ML estimates for known or invented materials.

According to ML-DFT (r2SCAN), tetragonal AlAuZr<sub>6</sub> (#123) has an average volume per atom of 21.1 Å3/atom. At the ML-DFT (r2SCAN) level, orthorhombic Ir<sub>5</sub>CaAs<sub>2</sub> (#71) shows an average volume per atom of 16.5 Å3/atom. At the ML-r²SCAN+rVV10 level, rhombohedral Sn<sub>6</sub>In<sub>4</sub>Zn<sub>2</sub>Mg<sub>7</sub>Br<sub>2</sub> (#166) shows an average volume per atom of 26.0 Å3/atom. According to ML-DFT (r2SCAN), orthorhombic Rb<sub>3</sub>PO<sub>4</sub> (#62) has an average volume per atom of 18.7 Å3/atom.